Q: What does ML-r2SCAN+rVV10 give for 2L-LuOBr (remark: this method failed a lab check)?
A: The work of separation is 0.27 J/m².

Q: What does ML-r2SCAN+rVV10 give for bilayer AgBiP2Se6 (remark: this method failed a lab check)?
A: The work of separation is 0.26 J/m².

Task: estimate the ML-r2SCAN+rVV10 result for 2L-Ta2Te3 (remark: this method failed a lab check).
Answer: work of separation 0.35 J/m²

Task: estimate the ML-r2SCAN+rVV10 result for 2L-BaPAs3 (remark: this method failed a lab check).
Answer: work of separation 0.33 J/m²

Task: estimate the ML-r2SCAN+rVV10 result for 2L-LuCu2Se4 (remark: this method failed a lab check).
Answer: work of separation 0.38 J/m²

Task: estimate the ML-r2SCAN+rVV10 result for bilayer PdTe (remark: this method failed a lab check).
Answer: work of separation 0.76 J/m²

Task: estimate the ML-r2SCAN+rVV10 result for 2L-Sn3Pb2S2 (remark: this method failed a lab check).
Answer: work of separation 0.41 J/m²

Q: What does ML-r2SCAN+rVV10 give for 2L-TiVSe4 (remark: this method failed a lab check)?
A: The work of separation is 0.35 J/m².

Task: estimate the ML-r2SCAN+rVV10 result for bilayer Pb2Se (remark: this method failed a lab check).
Answer: work of separation 0.41 J/m²

Q: What does ML-r2SCAN+rVV10 give for 2L-Ta3SiSe6 (remark: this method failed a lab check)?
A: The work of separation is 0.36 J/m².

Task: estimate the ML-r2SCAN+rVV10 result for the black selenium bilayer (remark: this method failed a lab check).
Answer: work of separation 0.30 J/m²

Task: estimate the ML-r2SCAN+rVV10 result for 2L-MnSe2 (remark: this method failed a lab check).
Answer: work of separation 0.32 J/m²

Task: estimate the ML-r2SCAN+rVV10 result for 2L-SrBr2O4 (remark: this method failed a lab check).
Answer: work of separation 0.37 J/m²

Q: What does ML-r2SCAN+rVV10 give for 2L-Y2TeI2 (remark: this method failed a lab check)?
A: The work of separation is 0.22 J/m².

Task: estimate the ML-r2SCAN+rVV10 result for 2L-ZrTeS (remark: this method failed a lab check).
Answer: work of separation 0.28 J/m²

Task: estimate the ML-r2SCAN+rVV10 result for 2L-CdAl2S4 (remark: this method failed a lab check).
Answer: work of separation 0.31 J/m²